Properties predicted by machine learning

MoIr3 on InGaAs2(110) / ML-r2SCAN / areal energy density of the interface 1.3 J/m²
TlNi4Ho [F-43m, No. 216] / ML-r2SCAN / B0 146 GPa
single-layer GaSe in contact with Ag(110) / ML-r2SCAN+rVV10 / unrelaxed work of adhesion 0.5 J/m²
Gd2SrO4 [Pnma, No. 62], temp. 300 K / ML-r2SCAN / lattice contribution to thermal conductivity in the isotopically pure limit 3.1 W/(m K)
Mn31Zn14Ga21Co5 [F-43m], neutral Mn vacancy, Mn-rich / ML-r2SCAN / formation enthalpy -0.1 eV
single-layer HfSe2 in contact with 1T-TaS2 / ML-r2SCAN+rVV10 / unrelaxed work of adhesion 0.3 J/m²
TiGe3N5 [Pnma, No. 62] / ML-r2SCAN / predicted E_gap 0.8 eV
single-layer h-BN in contact with AuIn2(111) / ML-r2SCAN+rVV10 / unrelaxed work of adhesion 0.3 J/m²
MgAl2H16C20 [Pnnm], at 300 K / ML-r2SCAN / lattice contribution to thermal conductivity in the isotopically pure limit 7 W/(m K)
PoO (201) [P4_2/mmc, No. 131] / ML-PBEsol / vacuum work function 4.4 eV
C9H13Cl3N2O [P-1, No. 2] / ML-r2SCAN+rVV10 / shear modulus G 6 GPa
Al2CuAgTe4 (100) [I-42m, No. 121] / ML-r2SCAN+rVV10 / specific surface energy 0.6 J/m²
ZrW7Si16O48 [C2] / ML-r2SCAN+U / effective hole mass 15 mₑ
orthorhombic YGe(001) on a zircon-type ZrSiO4(100) substrate / ML-r2SCAN+rVV10 with HSE06 band edges (remark: this method failed a lab check) / n-type barrier height 1.3 eV
PtY2LuC [Cmcm, No. 63] / ML-PBEsol / electron-phonon resistivity at 300 K 70 uOhm cm
WSr3O6 [C2/m, No. 12] / ML-GW (G0W0 from r2SCAN) / predicted E_gap 4.9 eV
SiGe7I2O20 [Cmmm, No. 65] / ML-r2SCAN+rVV10 / me* 0.4 mₑ
MoGe [P2_13, No. 198] / ML-r2SCAN / electron-phonon resistivity at 300 K 48 uOhm cm
Cu2Al6Ba2Sb3As5 (001) [P2_1/c, No. 14] / ML-r2SCAN+rVV10 / specific surface energy 0.8 J/m²
Zr2Rh4AlSi3 [C2/m] / ML-r2SCAN / shear modulus G 74 GPa
RhPb2 on InP(110) / ML-r2SCAN / areal energy density of the interface 0.5 J/m²
K2GeTe4 (11-1) [P2_1/c, No. 14] / ML-r2SCAN / E_vac − E_VBM 4.6 eV
Au6Cd3S4O8 [P2_12_12_1, No. 19] / ML-r2SCAN / high-frequency dielectric constant ε∞ (r2SCAN) 5.9
Sr4Ba3S7 [Immm, No. 71], Fe at the Sr position (Fe_Sr) / ML-r2SCAN with HSE06 band edges (remark: further charges may be stable) / (+/0) CTL above the VBM 1.1 eV
Ca4LaO10Bi3 [Cm, No. 8], vacant O site (Va_O) / ML-r2SCAN with HSE06 band edges (remark: further charges may be stable) / acceptor ionization energy (0/-) 3.1 eV
CaNb2N4 [Cmcm], Ca vacancy, in the growth that favours it most / ML-r2SCAN with HSE06 band edges (remark: further charges may be stable) / defect formation energy E^f for a mid-gap Fermi level 2.7 eV
Ga in W at 550 K / ML-r2SCAN / free energy of solute segregation to grain boundaries -1.0 eV
single-layer MoTe2 in contact with Fe(110) / ML-r2SCAN+rVV10 with HSE06 band edges (remark: this method failed a lab check) / n-type barrier height 0.7 eV
RuIrO4 [Cmmm], neutral O vacancy, O-rich / ML-r2SCAN / formation enthalpy 4.0 eV
PtP2 [Pa-3, No. 205], O at the P position (O_P), under the most favorable growth conditions for the defect / ML-r2SCAN with HSE06 band edges (remark: further charges may be stable) / defect formation energy E^f for a mid-gap Fermi level 1.9 eV
SnMn3 [Pm-3m, No. 221] / ML-r2SCAN / predicted E_gap 0.0 eV
film of chalcopyrite CaGeN2(101) on orthorhombic Si2N2O(100), coincidence cell 3 / ML-r2SCAN+rVV10 (remark: this method failed a lab check) / ideal work of separation (W_sep) 3.0 J/m²